Values estimated by a neural network

ML MoS₂ contacted by W(100)
functional: ML-r2SCAN+rVV10 with HSE06 band edges
remark: this method failed a lab check
electron barrier: 0.82 eV